A fitted model's guesses for real and hypothetical materials:

Task: estimate the ML-r2SCAN+rVV10 result for the interface between CuPd(110) and Mo5Si3(101) (remark: this method failed a lab check).
Answer: work of separation 3.85 J/m²